Estimates, from a fitted model

Columns: ML-estimated elastic constant C12 [GPa]; ML-estimated Debye characteristic temperature [K]; ML-estimated T_m [kelvin]; ML-estimated thermal conductivity [W/(m K)]; ML-estimated formation enthalpy [eV/atom]
Ca1 F10 Ni4: 77, 450, 1400, 3.4, -2.63
Fe1 La1 O5 P1: 76, 450, 1600, 2.5, -2.88
Cs2MgF4: 18.5, 240, 980, 1.1, -3.38
AgCl<sub>0.94</sub>Br<sub>0.06</sub>: 37.8, 160, 700, 0.64, -0.64
Cl11 Co2 Cs7: 10.2, 150, 800, 0.67, -1.94
Ga2 Ge3 O12 Sr3: 74, 490, 1800, 3.8, -2.58
GdO (Fm-3m): 58, 370, 2800, 16, -3.13
O2 Zn3 (#206): 88, 370, 1300, 3.3, -1.25